Rough figures, taken from calculations and perturbed at random

approximate HSE06 run on HfO2 (P21/c), Sc migration by the vacancy mechanism, monoclinic, on Hf's site, paired with a vacancy of Hf, charge -5 (remark: The guest and the vacancy have formal charges of one sign, so they may repel, and be kept together only by the definition) finished: energy barrier for diffusion (excluding formation) (along [0 0 1]) = 2.72 eV